Compound	Symmetry	Method	Formation energy with spin-orbit coupling [eV/atom]
CuNiSb4	P2_1/c	ML-r²SCAN	-0.03
Cu5Zn5C2N4	R-3m	ML-r2SCAN+rVV10	0.07